Neural-network predictions

formula, space group, theory, result
Y3MgSn2, "Cmcm, orthorhombic", ML-r2SCAN, energy of formation -0.68 eV/atom
Ca2RuGe2, "C2/m, monoclinic", ML-r2SCAN, estimated band gap 0.00 eV